Estimates, from a fitted model

Each compound, then its ML-estimated band gap [electron-volts]
Hg3Bi2(SeCl4)2 = 3.09
Mg2GeTe4 = 0.89
Mg0.9Hg0.1Se = 2.91
LiMgV0.14P0.86O4 = 4.15
LiNbSe2O7 = 3.80
Sn3RuS2O11 = 2.22
InP0.97N0.03 = 1.20
orthorhombic Y3InS6 (space group No. 36) = 2.47
Cs0.2Rb0.8Cd4In5Se12 = 1.71
BeS2.4Se1.6Zn3 = 3.56
Na2Ga2Ge3O10 = 4.93
Mn0.8Zn0.2GeN2 = 2.69
Bi4F3BrO4 = 3.21
Li0.75Ag0.25BiS2 = 0.85
KLaGeSe4 = 2.46
Li2Al4Si2H4O13 = 7.31
CdSc2S2.78Se1.22 = 2.06
Lu0.35Tb0.65VO4 = 3.56
BaGeHgTe4 = 1.20
ScCuEu0.0005Sr0.0095O2 = 3.88
NaBe6BiSe3S5 = 1.86
CaAl2As2O7 = 4.76
Er6MgIn4Si2Se20 = 1.96
Cs2HI3O8 = 3.94